Rough figures, taken from calculations and perturbed at random.

Turning to the interface of InAs with InAs0.8125P0.1875 on InAs(001), the approximate HSE06 + spin-orbit coupling hole barrier from the first layer into the second amounts to 0.13 eV.
Method: approximate HSE06 + spin-orbit coupling; property: hole barrier from the first layer into the second; structure: the interface of AlAs0.25Sb0.75 with Al0.5625Ga0.4375Sb on GaSb(001); value: -0.15 eV.
Within approximate dielectric-dependent hybrid + spin-orbit coupling, the hole barrier from the first layer into the second for the interface of β-Al0.5In0.5GaO3 with β-In0.5Ga1.5O3 on β-In0.5Ga1.5O3(001) (remark: this method failed a lab check: barrier for holes) comes to about 0.05 eV.
Based on approximate HSE06 + spin-orbit coupling, the hole barrier from the first layer into the second for the interface of AlAs0.875Sb0.125 with In0.25Ga0.75As on GaAs(001) is estimated at -0.12 eV.
Approximate HSE06 + spin-orbit coupling predicts the hole barrier from the first layer into the second for the interface of In0.1875Al0.0625Ga0.75As with AlAs on GaAs(001) to be about 0.6 eV.
If approximate HSE06 + spin-orbit coupling is used for the interface of AlAs0.5625P0.4375 with In0.625Al0.25Ga0.125P on GaAs0.9375P0.0625(001), the resulting hole barrier from the first layer into the second is about -0.13 eV.
The entry for the interface of Zn0.4375Cd0.3125Mg0.25S0.125Te0.875 with AlSb on GaSb(110) records the approximate HSE06 + spin-orbit coupling hole barrier from the first layer into the second as about -0.7 eV.
In approximate dielectric-dependent hybrid + spin-orbit coupling, the hole barrier from the first layer into the second associated with the interface of Na0.5Ag0.5TaO3 with KTa0.75Sb0.25O3 on KTaO3(001) is about 0.6 eV.
We report the approximate HSE06 + spin-orbit coupling hole barrier from the first layer into the second for Al0.5625Ga0.4375N/AlN on AlN(0001) (remark: this method failed a lab check: barrier for holes) as 0.1 eV.
For Al0.875Ga0.125As0.625Sb0.375/In0.375Ga0.625As on InP(001), the hole barrier from the first layer into the second expected from approximate HSE06 + spin-orbit coupling is -0.05 eV.
For the interface of Al0.375Ga0.625As with Al0.875Ga0.125As on GaAs(001), we find the approximate HSE06 + spin-orbit coupling hole barrier from the first layer into the second to be about -0.02 eV.
We report the approximate HSE06 + spin-orbit coupling hole barrier from the first layer into the second for the interface of InSb with In0.875Al0.125Sb on InSb(001) as -0.07 eV.
With exchange and correlation described by approximate HSE06 + spin-orbit coupling, the hole barrier from the first layer into the second for the interface of Al0.75Ga0.25As with In0.625Al0.375As0.125P0.875 on GaAs(001) is about 0.10 eV.
For Al0.25Ga0.75As/GaAs on GaAs0.4375P0.5625(001), the approximate HSE06 + spin-orbit coupling hole barrier from the first layer into the second is 0.0 eV.
